Estimates, from a fitted model

For each compound: ML-estimated formation energy [eV atom⁻¹]; ML-estimated total thermal conductivity [W/(cm K)]; ML-estimated Debye temperature [kelvin]; ML-estimated volume per atom [Å³]; ML-estimated highest optical phonon frequency [cm⁻¹]
Li₂HoBr₅ -2.00 0.0066 177 26.5 259
Mn₃Pd₂N -0.43 0.146 341 13.00 474
Mn₀.₄Be₀.₆As₀.₉₆₈ -0.30 0.116 363 15.77 465
indium sulfide bromide -0.90 0.0179 169 27.1 331
Mo0.17Ta0.83S2 -1.11 0.058 261 19.23 424
ZrMnO₄ -2.83 0.0484 624 10.46 750
MnZr₂Se₅ -1.36 0.0240 221 24.4 251
Rb₂SnH₆ -0.14 0.0148 201 17.76 1666
orthorhombic RbZrAsO₅ [Pna2₁, orthorhombic] -2.58 0.0216 389 16.12 975
Li₁.₆₁In₀.₃₉ -0.21 0.329 262 18.81 373
RbIn2RhO5 -1.63 0.0259 349 13.81 684
MgTa₂(H₄O₃)₆ -1.42 0.0142 377 8.63 3091
ZnF₃ -2.06 0.0431 347 12.13 544
Er₂Co₃Br₁₂ -1.31 0.0102 141 28.9 254
NbCr₇ 0.04 0.388 556 12.68 359
CsSe2 -0.80 0.0057 122 37.4 264
ClPF -1.34 0.0203 183 22.7 734
LaAl₄ -0.39 0.299 395 21.1 363
Ag₁₂Sn₂BiTe₁₁ -0.17 0.00247 137 27.2 177
HRh 0.03 0.432 404 8.08 705
Ca2CuSO6 -2.33 0.0287 429 12.47 1237
AlSn 0.01 0.267 268 24.4 261
FeTl 0.24 0.079 204 18.62 205
Rb₃BrO -1.52 0.0089 170 32.2 221